A fitted model's guesses for possibly hypothetical materials (not simulated directly):

rhombohedral Au₂SiBi [R3̄m] by ML-r2SCAN meta-GGA -> Θ_D 161 K
SrBi2Se4 [P1] by ML-r2SCAN+rVV10 -> Θ_D 169 K
tetragonal CaLaPd₅As₂ [P4/mmm] by ML-r2SCAN meta-GGA -> Θ_D 255 K
tetragonal YW₄ [I4/m] by ML-r2SCAN meta-GGA -> Θ_D 289 K
tetragonal PdNi₃ [I4/mmm] by ML-r2SCAN meta-GGA -> Θ_D 418 K
rhombohedral Ta₆FeSi [R3̄m] by ML-r2SCAN meta-GGA -> Θ_D 314 K
triclinic Ca₉H₇Mo₂N₇O₆ [P1̄] by ML-r2SCAN+rVV10 -> Θ_D 475 K
rhombohedral ZnPt₂Ru₃O₁₂ [R3̄m] by ML-r2SCAN meta-GGA -> Θ_D 489 K
triclinic Mo₆O₁₁ [P1̄] by ML-r2SCAN+U -> Θ_D 565 K
C4H9MgNO3 [Pmm2] by ML-r2SCAN+rVV10 -> Θ_D 412 K
monoclinic RaP₂O₆ [P2₁/c] by ML-r2SCAN meta-GGA -> Θ_D 303 K
cubic Au₃HfTe₄ [P4̄3m] by ML-r2SCAN+rVV10 -> Θ_D 142 K
monoclinic B₂H₈N₄O₆Mg [Cc] by ML-r2SCAN+rVV10 -> Θ_D 489 K
Ba2MgAg4Ga3 [P-4m2] by ML-r2SCAN meta-GGA -> Θ_D 155 K
monoclinic Ta₂F₃ [C2/c] by ML-r2SCAN meta-GGA -> Θ_D 257 K
NaTiO(AsO4) [C2/c] by ML-r2SCAN meta-GGA -> Θ_D 512 K
triclinic C₉H₇Se₂N₇O₆ [P1̄] by ML-r2SCAN+rVV10 -> Θ_D 254 K
orthorhombic Rb₂LiTiSb₂ [Ibam] by ML-r2SCAN+rVV10 -> Θ_D 189 K
MgZn2Be2Te5 [C2] by ML-r2SCAN+rVV10 -> Θ_D 255 K
monoclinic Mg₃V₄CuNi₃ [P2/c] by ML-r2SCAN meta-GGA -> Θ_D 421 K
orthorhombic SrBi₂Te₄ [Cmcm] by ML-r2SCAN+rVV10 -> Θ_D 162 K
monoclinic Ra₂BiAmO₆ [C2/m] by ML-r2SCAN meta-GGA -> Θ_D 269 K
orthorhombic KAcCr₂O₈ [P2₁2₁2₁] by ML-r2SCAN meta-GGA -> Θ_D 271 K
Hf4AlSi4Pt9 [P2/c] by ML-r2SCAN meta-GGA -> Θ_D 322 K
TmBPdRh4Au2 [I4/mmm] by ML-r2SCAN meta-GGA -> Θ_D 300 K
rhombohedral Ca₃BiW₄O₁₄ [R3̄m] by ML-r2SCAN meta-GGA -> Θ_D 496 K
trigonal Si₆O [P3̄1m] by ML-r2SCAN meta-GGA -> Θ_D 658 K
Ca6MgRh5 [Cmmm] by ML-r2SCAN meta-GGA -> Θ_D 281 K
hexagonal AgRu₂Pd [P6̄m2] by ML-r2SCAN meta-GGA -> Θ_D 351 K
Ca2BiFeS5 [Pnma] by ML-r2SCAN+rVV10 -> Θ_D 278 K
KTh2V3O12 [Fmmm] by ML-r2SCAN meta-GGA -> Θ_D 337 K
SrSb4Si2 [Cmmm] by ML-r2SCAN meta-GGA -> Θ_D 208 K